Crystal & Space group & Theory & Remark & Predicted band gap [eV] \\
\hline
Mn3 O8 Zn2 & Pmn2$_{1}$, #31 & ML-HSE06 hybrid DFT & - & 3.06 \\
NiHf3S6 & P31m & ML-GW (G0W0@r²SCAN) & - & 0.82 \\
Ag2 Sr1 Te2 & P-3m1, #164 & ML-G0W0 with spin-orbit coupling & - & 1.67 \\
RbLiHfS3 & Cmcm & ML-DD-r²SCANH with spin-orbit coupling & - & 3.05 \\
O3 Pb1 Zn1 & R-3, #148 & an ML model of an optimally tuned hybrid with spin-orbit coupling & - & 1.70 \\
I1 K1 O3 & R3m, #160 & an ML model of an optimally tuned hybrid with spin-orbit coupling & - & 4.85 \\
C$_{10}$H$_{12}$SrN$_{3}$O & P-1, #2 & ML-HSE06 hybrid DFT & - & 3.75 \\
Fe3 Mn1 O11 Sr2 Yb2 & P1, #1 & ML-HSE06 hybrid DFT & - & 2.42 \\
N4 Na1 Nb1 Sr1 Ti1 & P4/nmm, #129 & ML-HSE06 hybrid DFT & - & 1.36 \\
Ca1 Mg1 N2 Se4 Ta2 & P2$_{1}$, #4 & ML-HSE06 hybrid DFT & - & 1.52 \\
Be2SnSiP4 & I-4 & ML-DD-r²SCANH with spin-orbit coupling & - & 1.65 \\
As2 Ba1 Sr2 & P-3m1, #164 & ML-HSE06 hybrid DFT & - & 1.99 \\
Mg1 Rb1 Si1 Te3 & C2/m, #12 & ML-HSEsol & - & 2.35 \\
Er1 Fr3 Te3 & C2/m, #12 & ML-HSE06 hybrid DFT & 4f levels left out & 2.64 \\
Bi1 Cu2 P1 S4 & Pmn2$_{1}$, #31 & ML-HSE06 hybrid DFT & - & 1.68 \\
Br23 Ca3 K1 Li6 Sn5 & R3, #146 & ML-HSE06 hybrid DFT & - & 3.74 \\
In1 N3 Y2 & Pnma, #62 & ML-HSE06 hybrid DFT & - & 2.06 \\
Li5Hf3Se8 & R-3m & ML-HSE06 hybrid DFT & - & 0.00 \\
Al2GeTe & I-42d & ML-DD-RSH-CAM with spin-orbit coupling & - & 1.53 \\
Mg1 S4 Zn3 & P4/nmm, #129 & ML-HSE06 hybrid DFT & - & 3.40 \\
Gd3 I3 Se1 Te2 & Pmmn, #59 & ML-HSE06 hybrid DFT & - & 1.97 \\
Ge1 Te3 & Cmcm, #63 & ML-HSE06 hybrid DFT & - & 0.00 \\
Ta2AsS10 & P21212 & ML-HSE06 hybrid DFT & - & 1.92 \\
NiMn3Sn2(VO4)6 & P1 & ML-HSE06 hybrid DFT & - & 1.88 \\
Ni3Cu7Ge2 & Amm2 & ML-HSE06 hybrid DFT & - & 0.00 \\
Ba2 K3 O6 Pu1 & C2/m, #12 & ML-HSE06 hybrid DFT & - & 3.16 \\
BeGa14Si3Te26 & P-31m & ML-HSE06 hybrid DFT & - & 1.05 \\
Co1 Cu1 Hf3 In1 Pt1 Sb2 & Pm, #6 & ML-HSE06 hybrid DFT & - & 0.00 \\
Ca2TaMoO6 & P1 & ML-HSE06 hybrid DFT & - & 2.34 \\
BaHg2Sn2 & P4/nmm & ML-HSE06 hybrid DFT & - & 0.00 \\
H36 Ir26 Mn1 N2 O14 & P-1, #2 & ML-HSE06 hybrid DFT & - & 1.05 \\
Ba1 H1 Li2 P1 & C2/m, #12 & ML-HSE06 hybrid DFT & - & 2.01 \\